# A fitted model's guesses for materials that may not exist (not first-principles results)

FeK3CsGe3Se12 in P1, at 300 K by ML-r2SCAN+rVV10 => frequency below which heat is carried (50%) 20.9 cm-1
Pt3Rh3Zr2 in Pmmm by ML-r2SCAN meta-GGA => elastic constant (C33) 357 GPa
Bi2GaInAl2O9 in P212121 by ML-r2SCAN shifted to the HSE06 gap => predicted onset above band gap 0.259 eV
Y6S2P3Se in C2/m by ML-r2SCAN meta-GGA => rms Fermi velocity 7.56 ×10⁵ m/s
Zn2CsF6 in Fd-3m by ML-r2SCAN+U => mean sound speed 2.68 km/s
Lu3B5O12 in Pmna by ML-r2SCAN meta-GGA => hydrostatic bulk modulus 203 GPa
In6Zn4Se6S3O in I-42m by ML-r2SCAN meta-GGA => largest harvesting figure 0.55 GPa
AgCuTe2S2 in P1 by ML-r2SCAN+rVV10 => daylight through a 10 nm film 35.8 %